# Neural-network predictions for materials that may not exist

ML-r2SCAN meta-GGA run on triclinic Ni3(VO4)F3 in P1, No. 1 finished: S-wave velocity VS = 3.48 km s⁻¹
ML-r2SCAN meta-GGA run on Sr3Zn3Ga4Cu3Pt3 in Pnma finished: S-wave velocity VS = 2.06 km s⁻¹
ML-r2SCAN meta-GGA run on orthorhombic Cd2VO4I in Pbcm, No. 57 finished: S-wave velocity VS = 2.12 km s⁻¹
ML-r2SCAN meta-GGA run on orthorhombic Y3Mg2ZnSi9Au3 in Fmmm, No. 69 finished: S-wave velocity VS = 2.81 km s⁻¹